Estimated by a model fitted to DFT

Al2O3, +2 state of C_int, θ-phase by ML-r2SCAN => activation energy for migration 1.3 eV
GaSb, Zr_i(+1), zinc-blende by estimated r2SCAN => migration enthalpy 1.69 eV